A fitted model's guesses (not simulated directly).

formula & symmetry & theory & remark & logarithmic volume derivative of the magnetic moment \\
\hline
Ti9Zn4Ir12Pd3 & C2/m, monoclinic & ML-r²SCAN & - & 3.38 \\
Zr5Mn4Pt & P4/mmm, tetragonal & ML-r²SCAN & - & 0.97 \\
TaNiIrGa & I-4m2 & ML-r²SCAN & - & 0.93 \\
Ni3TeO6 & R3, rhombohedral & ML-r2SCAN+U & - & 0.04 \\
Ti5Rh4Ir & Pmmm, orthorhombic & ML-r²SCAN & - & 3.38 \\
Er8Mn7O24 & P-1 & ML-r2SCAN+U & 4f moments left out & 0.26 \\
GaCu3Sn3Pt4 & P4mm, tetragonal & ML-r²SCAN & - & 2.00 \\
Ti2MnB2 & P4/mnc, tetragonal & ML-r²SCAN & - & 8.90 \\
Eu3BeO5 & Pnma, orthorhombic & ML-r²SCAN & - & 0.08 \\
Ca4Mn2SiNiSn2Pd2 & I4/mmm, tetragonal & ML-r²SCAN & - & 0.36 \\
YTaCr2O6 & R3, rhombohedral & ML-r2SCAN+U & - & 0.29 \\
ordered Zr0.5Ti0.5Mn & Fm-3m, cubic & ML-r²SCAN & - & 1.46 \\
Mg2CrCo3 & R-3m & ML-r²SCAN & - & 1.39 \\
TaFe8Co7Pt16 & P4/mmm, tetragonal & ML-r²SCAN & - & 0.43 \\
Pr2NiS4 & I4/mmm, tetragonal & ML-r2SCAN+U & 4f moments left out & 0.39 \\